ML-r2SCAN+rVV10 gives Bi4Ba4Se5S5 (Pmc2_1) (300 K) a κ_L (isotopically pure) of 1.0 W m⁻¹ K⁻¹.
ML-DFT (r2SCAN) predicts that the interchange of one Hf atom and one Sn atom in Sn9HfO20 (C2/m) (charge: 0) has an energy required to interchange two atoms on nearby lattice sites of -0.1 eV.
ML-DFT (r2SCAN) gives Ir4Mg4Ca3 (Immm) a predicted VBM–CBM gap of 0.0 eV.
ML-r2SCAN+U predicts that CrMgSi2O6 (Pbca) has a m_h* of 21 m_e.
ML-r2SCAN+rVV10 with HSE06 band edges gives V2MoO8 (100) on top of Cu3TaS4 (110) a valence-band edge of V2MoO8 above that of Cu3TaS4 of -1.4 eV.
ML-DFT (r2SCAN) gives V4SrO10 (P-1) (300 K) a κ_L (isotopically pure) of 4 W m⁻¹ K⁻¹.
ML-r2SCAN+rVV10 gives CoGaSn2Sb3 (Cm) a bulk elastic modulus of 62 GPa.
ML-hybrid DFT (HSE06) predicts that MgMo2S10P2 (Cmce) has an ε_∞ of 5.5.
ML-r2SCAN+rVV10 predicts that Cmcm CaPtO3(001) on P3221 SiO2(10-11), fit 2 (remark: this method failed a lab check) has a work of separation of 2.5 J/m2.
ML-hybrid DFT (HSE06) gives a Ca interstitial (Ca_i) in Ca4Sb2Se (I4/mmm) (remark: further charges may be stable) a (1+/0) defect level above the top of the valence band of 1.4 eV.
ML-DFT (r2SCAN) predicts that a (130)-oriented surface of Hf2Ge (Immm) has a work function φ of 4.0 eV.
ML-r2SCAN+U+rVV10 gives Mg16Cu3O19 (P1) an electron effective mass of 11 m_e.
ML-DFT (r2SCAN) gives the (100) surface of AgMo2O5 (C2/m) a work function φ of 4.4 eV.
ML-hybrid DFT (HSE06) predicts that a vacancy on the Mo sublattice (V_Mo) in Mo2Ca5N7 (P-1) (remark: further charges may be stable) has a (0/1−) defect level above the top of the valence band of 1.6 eV.
ML-r2SCAN with HSE06's shift predicts that amorphous titanium silicon aluminum scandium oxide (Ti0.68Si0.15Al0.1Sc0.07O1.915) (remark: a learned potential made the glass; this method failed a lab check) has a predicted E_Tauc of 4.2 eV.
ML-r2SCAN+rVV10 predicts that CsCdNO3Br2 (P6_3/mmc) has an electron effective mass of 2.1 m_e.
ML-DFT (r2SCAN) predicts that a (10-1)-oriented surface of WV2La2Cs2O12 (C2/c) has an ionization potential (IP) of 5.9 eV.
ML-r2SCAN+rVV10 predicts that the interchange of one Cd atom and one Zn atom in ordered Zn0.5Cd0.5Te (R3m) (charge: 0) has an energy required to interchange two atoms on nearby lattice sites of -0.1 eV.
ML-r2SCAN+rVV10 with HSE06 band edges predicts that substitutional Li on the Cd site (Li_Cd) in InCdPSe (R3m) (at the defect's most favorable μ limit) (remark: further charges may be stable) has a formation energy (E_F = E_g/2) of 0.7 eV.
ML-DFT (r2SCAN) predicts that a BaRh electrode on a-HfSiO4 (remark: a learned potential made the glass) has a work per unit area to separate the interface without relaxation of 1.9 J/m2.
ML-DFT (r2SCAN) gives a neutral vacancy on the C sublattice (v_C) in V2ScC2 (C2/m) (carbon chemical potential at its upper limit) a formation energy of 2.2 eV.
ML-DFT (r2SCAN) gives Mn6Te3P2O7 (C2/m) a predicted VBM–CBM gap of 0.5 eV.
ML-r2SCAN+rVV10 with HSE06 band edges predicts that PdCoO2 (01-12) on top of AlN (0001)A (remark: this method failed a lab check) has an electron barrier height of 3.4 eV.
ML-r2SCAN+rVV10 predicts that a (100)-oriented surface of SnRu2Sc (Fm-3m) has a work function φ of 3.8 eV.